Output of a DFT surrogate for possibly hypothetical materials:

## amorphous Ta85Ba15 oxide
ML-r²SCAN results
remark: a learned potential made the glass
static dielectric constant: 18